Crystal & Space group & System & Functional & DFT-RPBE NH$_2$ adsorption energy [eV] \\
\hline
YDy2GeSi4 & Amm2 & (010) surface & ML-RPBE & -0.6 \\